Estimates from a network trained on simulations (not calculations):

ML-HSE06 on a learned potential's paths gives Sr migration by the interstitial mechanism in Sr2Ni3O5 (P-1) (charge: 2, path: the easiest) a barrier height for migration of 0.97 eV.